Estimates, from a fitted model

# ML-estimated E_g [electron volts]; ML-estimated Debye temperature Θ_D [K]
Rb2SnBr4.45I1.55 = 2.04 117
La2Au5Br21 = 2.07 107
Ba2MgAlIn5Te12 = 1.45 162
Cs3MnZnCrN4 = 0.98 222
O7P2Te2 = 4.17 320
Eu0.3Sr0.7B6 (Pm-3m) = 0.95 709
Ag2.02Zn0.91Sn1.04S1.14Se2.86 = 1.44 192
Er4Cl5 (#12) = 0.88 213
B2N (#205) = 3.82 1186
Bi1.7Sb0.3Te2S (#166) = 0.26 172
Al0.6In0.4N = 3.23 605
KCdGeO3F = 4.47 310
SrBiI0.1Cl0.9O2 (#63) = 3.47 222
KGa1.8Al0.2O4 = 4.55 375
FeRhBr5 = 2.13 146
La0.98Al0.4Ce0.6O3 = 2.73 413
Cl0.3P0.7PdS (#60) = 1.80 228
Ga2Sn0.8Zr0.2GeS6 = 2.17 247
Sc0.99Eu0.01PO4 = 7.06 706
CuBiSeCl2 = 1.19 192
Cu3Cd1.84Zn0.16In3S8 = 1.65 250
AsO7ClF6 = 4.68 193
BiOBr0.74I0.26 = 2.01 160
Tb6Zn(SiS7)2 = 2.72 306
Li6Sr3TiGe3S14 = 2.58 316
In1.02Sb0.98Se0.15 = 0.26 200
Er2(WO4)3 = 3.91 298
BiPbSeBr3 = 1.74 127
ScGa0.95Al0.05MgO4 = 5.65 647
Rb2LiV0.8Sb0.2S4 = 1.97 194
NaHfCuS3 = 1.69 254
Tl1.7K0.3Hg3S4 = 1.96 128